Estimated by a model fitted to DFT

Fm-3m Pd(110) deposited on Ia-3 Pr2O3(110) by estimated r2SCAN+rVV10 (remark: this method failed a lab check: work of separation) => work of separation 2 J/m²